Output of a DFT surrogate for real and hypothetical materials:

Q: What does ML-r²SCAN with HSE06's shift give for amorphous Ta₂O₅–La₂O₃–TiO₂–SiO₂ (47.1 mol% Ta₂O₅, 21 mol% La₂O₃, 20.2 mol% TiO₂, 11.8 mol% SiO₂) (remark: a learned potential made the glass; this method failed a lab check)?
A: The predicted optical gap E_opt from Tauc extrapolation is 4.61 eV.

Q: What does ML-r²SCAN with HSE06's shift give for amorphous As35Ge9S9Ta47 (remark: a learned potential made the glass; this method failed a lab check)?
A: The predicted optical gap E_opt from Tauc extrapolation is 2.32 eV.

Task: estimate the ML-r²SCAN with HSE06's shift result for amorphous ZrO₂–HfO₂–Sc₂O₃ (54 mol% ZrO₂, 40.2 mol% HfO₂, 5.8 mol% Sc₂O₃) (remark: a learned potential made the glass; this method failed a lab check).
Answer: predicted optical gap E_opt from Tauc extrapolation 5.19 eV

Q: What does ML-r²SCAN with HSE06's shift give for amorphous Nb₂O₅–Ta₂O₅–La₂O₃ (47 mol% Nb₂O₅, 39 mol% Ta₂O₅, 14 mol% La₂O₃) (remark: a learned potential made the glass; this method failed a lab check)?
A: The predicted optical gap E_opt from Tauc extrapolation is 4.37 eV.

Q: What does ML-r²SCAN with HSE06's shift give for amorphous SiO₂–P₂O₅–Nb₂O₅–Y₂O₃ (78 mol% SiO₂, 12.2 mol% P₂O₅, 7.3 mol% Nb₂O₅, 2.4 mol% Y₂O₃) (remark: a learned potential made the glass; this method failed a lab check)?
A: The predicted optical gap E_opt from Tauc extrapolation is 4.82 eV.

Task: estimate the ML-r²SCAN with HSE06's shift result for amorphous Ge10Te83Se7 (remark: a learned potential made the glass; this method failed a lab check).
Answer: predicted optical gap E_opt from Tauc extrapolation 0.58 eV

Q: What does ML-r²SCAN with HSE06's shift give for amorphous Si₀.₅₅Nb₀.₄₅O₁.₃N₀.₆₁ (remark: a learned potential made the glass; this method failed a lab check)?
A: The predicted optical gap E_opt from Tauc extrapolation is 3.42 eV.

Q: What does ML-r²SCAN with HSE06's shift give for amorphous Al₂O₃–B₂O₃ (60 mol% Al₂O₃, 40 mol% B₂O₃) (remark: a learned potential made the glass; this method failed a lab check)?
A: The predicted optical gap E_opt from Tauc extrapolation is 6.46 eV.

Task: estimate the ML-r²SCAN with HSE06's shift result for amorphous Si₀.₆₅Y₀.₂₆P₀.₀₉O₀.₉₆N₀.₆₄ (remark: a learned potential made the glass; this method failed a lab check).
Answer: predicted optical gap E_opt from Tauc extrapolation 4.86 eV

Task: estimate the ML-r²SCAN with HSE06's shift result for amorphous Si59B28Au13 oxynitride with 20% N (remark: a learned potential made the glass; this method failed a lab check).
Answer: predicted optical gap E_opt from Tauc extrapolation 4.61 eV

Q: What does ML-r²SCAN with HSE06's shift give for amorphous Nb56Ga29Cu15 oxide (remark: a learned potential made the glass; this method failed a lab check)?
A: The predicted optical gap E_opt from Tauc extrapolation is 4.07 eV.

Q: What does ML-r²SCAN with HSE06's shift give for amorphous La₂O₃–SiO₂–SrO (27.4 mol% La₂O₃, 51 mol% SiO₂, 21.7 mol% SrO) (remark: a learned potential made the glass; this method failed a lab check)?
A: The predicted optical gap E_opt from Tauc extrapolation is 5.96 eV.

Q: What does ML-r²SCAN with HSE06's shift give for amorphous Ge₄Sb₅₄Te₂₃S₁₉ (at.%) (remark: a learned potential made the glass; this method failed a lab check)?
A: The predicted optical gap E_opt from Tauc extrapolation is 0.48 eV.

Q: What does ML-r²SCAN with HSE06's shift give for amorphous Mo10Te90 (remark: a learned potential made the glass; this method failed a lab check)?
A: The predicted optical gap E_opt from Tauc extrapolation is 0.60 eV.

Q: What does ML-r²SCAN with HSE06's shift give for amorphous TiO₂–TeO₂ (56 mol% TiO₂, 44 mol% TeO₂) (remark: a learned potential made the glass; this method failed a lab check)?
A: The predicted optical gap E_opt from Tauc extrapolation is 3.63 eV.

Q: What does ML-r²SCAN with HSE06's shift give for amorphous Hf₀.₄₆Zr₀.₃₄Nb₀.₂O₁.₀₃N₀.₇₁ (remark: a learned potential made the glass; this method failed a lab check)?
A: The predicted optical gap E_opt from Tauc extrapolation is 3.07 eV.

Q: What does ML-r²SCAN with HSE06's shift give for amorphous Si₀.₅₆Al₀.₃₄B₀.₁O₁.₆₅N₀.₀₉ (remark: a learned potential made the glass; this method failed a lab check)?
A: The predicted optical gap E_opt from Tauc extrapolation is 6.41 eV.

Q: What does ML-r²SCAN with HSE06's shift give for amorphous Pt86B10Ta4 oxynitride with 25% N (remark: a learned potential made the glass; this method failed a lab check)?
A: The predicted optical gap E_opt from Tauc extrapolation is 3.02 eV.

Task: estimate the ML-r²SCAN with HSE06's shift result for amorphous TiO₂–SrO–Ta₂O₅ (50.3 mol% TiO₂, 32.7 mol% SrO, 17 mol% Ta₂O₅) (remark: a learned potential made the glass; this method failed a lab check).
Answer: predicted optical gap E_opt from Tauc extrapolation 4.40 eV

Q: What does ML-r²SCAN with HSE06's shift give for amorphous Al₂O₃–Ta₂O₅–P₂O₅ (56 mol% Al₂O₃, 38 mol% Ta₂O₅, 6 mol% P₂O₅) (remark: a learned potential made the glass; this method failed a lab check)?
A: The predicted optical gap E_opt from Tauc extrapolation is 4.97 eV.

Q: What does ML-r²SCAN with HSE06's shift give for amorphous Si60B40 oxynitride with 19% N (remark: a learned potential made the glass; this method failed a lab check)?
A: The predicted optical gap E_opt from Tauc extrapolation is 5.79 eV.

Q: What does ML-r²SCAN with HSE06's shift give for amorphous GeO₂–Lu₂O₃–WO₃–SiO₂ (68.1 mol% GeO₂, 9.9 mol% Lu₂O₃, 15.4 mol% WO₃, 6.6 mol% SiO₂) (remark: a learned potential made the glass; this method failed a lab check)?
A: The predicted optical gap E_opt from Tauc extrapolation is 4.61 eV.

Task: estimate the ML-r²SCAN with HSE06's shift result for amorphous Al₂O₃–Ta₂O₅–HfO₂ (40 mol% Al₂O₃, 26.7 mol% Ta₂O₅, 33.3 mol% HfO₂) (remark: a learned potential made the glass; this method failed a lab check).
Answer: predicted optical gap E_opt from Tauc extrapolation 4.97 eV

Task: estimate the ML-r²SCAN with HSE06's shift result for amorphous Bi₀.₆₃La₀.₂Hf₀.₁₇O₁.₀₂N₀.₃₈ (remark: a learned potential made the glass; this method failed a lab check).
Answer: predicted optical gap E_opt from Tauc extrapolation 2.65 eV

Task: estimate the ML-r²SCAN with HSE06's shift result for amorphous La₂O₃–HfO₂–Lu₂O₃–BaO (61 mol% La₂O₃, 18.6 mol% HfO₂, 8.5 mol% Lu₂O₃, 11.9 mol% BaO) (remark: a learned potential made the glass; this method failed a lab check).
Answer: predicted optical gap E_opt from Tauc extrapolation 4.93 eV

Q: What does ML-r²SCAN with HSE06's shift give for amorphous Al₂O₃–Ta₂O₅–ZrO₂ (38.3 mol% Al₂O₃, 28.3 mol% Ta₂O₅, 33.3 mol% ZrO₂) (remark: a learned potential made the glass; this method failed a lab check)?
A: The predicted optical gap E_opt from Tauc extrapolation is 4.95 eV.

Q: What does ML-r²SCAN with HSE06's shift give for amorphous Hf₀.₆₃Si₀.₃₇O₀.₈N₀.₈ (remark: a learned potential made the glass; this method failed a lab check)?
A: The predicted optical gap E_opt from Tauc extrapolation is 3.67 eV.

Q: What does ML-r²SCAN with HSE06's shift give for amorphous Hf₁₄Sb₁₈Te₆₂Se₆ (at.%) (remark: a learned potential made the glass; this method failed a lab check)?
A: The predicted optical gap E_opt from Tauc extrapolation is 0.88 eV.

Task: estimate the ML-r²SCAN with HSE06's shift result for amorphous HfO₂–SrO (87 mol% HfO₂, 13 mol% SrO) (remark: a learned potential made the glass; this method failed a lab check).
Answer: predicted optical gap E_opt from Tauc extrapolation 5.53 eV

Task: estimate the ML-r²SCAN with HSE06's shift result for amorphous Zr₀.₅₅Al₀.₄₅O₁.₁₈N₀.₃₉ (remark: a learned potential made the glass; this method failed a lab check).
Answer: predicted optical gap E_opt from Tauc extrapolation 3.80 eV

Task: estimate the ML-r²SCAN with HSE06's shift result for amorphous Ag₅₇Se₄₃ (at.%) (remark: a learned potential made the glass; this method failed a lab check).
Answer: predicted optical gap E_opt from Tauc extrapolation 1.05 eV

Q: What does ML-r²SCAN with HSE06's shift give for amorphous Sc₂O₃–HfO₂–TiO₂ (30.7 mol% Sc₂O₃, 35.3 mol% HfO₂, 34 mol% TiO₂) (remark: a learned potential made the glass; this method failed a lab check)?
A: The predicted optical gap E_opt from Tauc extrapolation is 4.41 eV.